A fitted model's guesses (not calculations):

CuAlGeTe4 (space group Pc) by ML-hybrid DFT (HSE06) => predicted bandgap 0.85 eV
Ba6Ru2SeS (space group Pmmm) by ML-hybrid DFT (HSE06) => predicted bandgap 0.00 eV
Cu4ZrSe4 (space group I-42m) by ML-DD-RSH-CAM with spin-orbit coupling => predicted bandgap 2.65 eV
Sr4Bi2O (space group I4/mmm) by ML-hybrid DFT (HSE06) => predicted bandgap 1.38 eV